Estimated by a model fitted to DFT

[ML-r2SCAN+rVV10] SrCO3(101)/BP(100): ideal work of separation = 0.89 J m-2
[ML-r2SCAN+rVV10] AuZn(110)/cubic HfO2(110) (remark: this method failed a lab check: work of separation): ideal work of separation = 1.2 J m-2
[ML-r2SCAN+rVV10] LiO(11-20)/AlP(110): ideal work of separation = 1.49 J m-2
[ML-r2SCAN+rVV10] SrHfO3(001)/orthorhombic SrZrO3(001): ideal work of separation = 3.35 J m-2
[ML-r2SCAN+rVV10] ErMg(100)/YPt2(100): ideal work of separation = 3.68 J m-2
[ML-r2SCAN+rVV10] PrMg(100)/CuInSe2(101) (remark: this method failed a lab check: work of separation): ideal work of separation = 2.33 J m-2
[ML-r2SCAN+rVV10] hexagonal NbN(10-10)/ZnTe(111)A (remark: this method failed a lab check: work of separation): ideal work of separation = 0.48 J m-2
[ML-r2SCAN+rVV10] FeAl6(100)/Th(100): ideal work of separation = 2.66 J m-2
[ML-r2SCAN+rVV10] HfSiS(001)/ZrSiS(001): ideal work of separation = 1.26 J m-2
[ML-r2SCAN+rVV10] I4/mcm Ta2Ni(110) on Pm-3m RuAl(100): ideal work of separation = 6.89 J m-2
[ML-r2SCAN+rVV10] Au(111)/SrZnF4(101) (remark: this method failed a lab check: work of separation): ideal work of separation = 0.58 J m-2
[ML-r2SCAN+rVV10] Ta(110)/CaSe(100) (remark: this method failed a lab check: work of separation): ideal work of separation = 1.12 J m-2
[ML-r2SCAN+rVV10] FePt(100)/Ru2Si(100): ideal work of separation = 5.2 J m-2
[ML-r2SCAN+rVV10] LaPt2(111)/MgPSe3(0001) (remark: this method failed a lab check: work of separation): ideal work of separation = 1.44 J m-2
[ML-r2SCAN+rVV10] Al(110)/Ba3P2O8(0001) (remark: this method failed a lab check: work of separation): ideal work of separation = 0.4 J m-2
[ML-r2SCAN+rVV10] TiIr3(111)/BaPd(010): ideal work of separation = 2.01 J m-2
[ML-r2SCAN+rVV10] Pm-3m TiRu(110) on Fddd TiSi2(010): ideal work of separation = 3.62 J m-2
[ML-r2SCAN+rVV10] Cu2GeTe3(010)/SnF3(111) (remark: this method failed a lab check: work of separation): ideal work of separation = 0.2 J m-2
[ML-r2SCAN+rVV10] P63/mmc Ru(10-10) on P4/nmm BiOF(001) (remark: this method failed a lab check: work of separation): ideal work of separation = 0.95 J m-2
[ML-r2SCAN+rVV10] YPt3(100)/Hf2Si(101): ideal work of separation = 5.01 J m-2
[ML-r2SCAN+rVV10] P2/c MgWO4(010) on I-42d CdSiAs2(110): ideal work of separation = 0.24 J m-2
[ML-r2SCAN+rVV10] ThS2(001)/AgYTe2(101): ideal work of separation = 1.08 J m-2
[ML-r2SCAN+rVV10] NaLuS2(0001)/SrCO3(001): ideal work of separation = 0.97 J m-2
[ML-r2SCAN+rVV10] Pm-3m NbRh3(100) on Pmmn Ag3Sn(001): ideal work of separation = 3.08 J m-2
[ML-r2SCAN+rVV10] CuScO2(10-10)/Sr2SnS4(010): ideal work of separation = 0.49 J m-2
[ML-r2SCAN+rVV10] Pm-3m LaPd3(100) on P42/mnm MgF2(100) (remark: this method failed a lab check: work of separation): ideal work of separation = 0.55 J m-2
[ML-r2SCAN+rVV10] NiS(11-20)/TiIr3(111): ideal work of separation = 2.78 J m-2
[ML-r2SCAN+rVV10] Pt(110)/Bi2OS2(001) (remark: this method failed a lab check: work of separation): ideal work of separation = 1.88 J m-2
[ML-r2SCAN+rVV10] GdTaO4(001)/B(11-20): ideal work of separation = 1.69 J m-2
[ML-r2SCAN+rVV10] HoHg(100)/RuIn3(001) (remark: this method failed a lab check: work of separation): ideal work of separation = 2.84 J m-2
[ML-r2SCAN+rVV10] SrTl(100)/TiAl(110): ideal work of separation = 2.18 J m-2
[ML-r2SCAN+rVV10] Co(0001)/WO2(100) (tugarinovite type) stack (remark: this method has passed no lab check, and failed one on pairs that react): ideal work of separation = 2.25 J m-2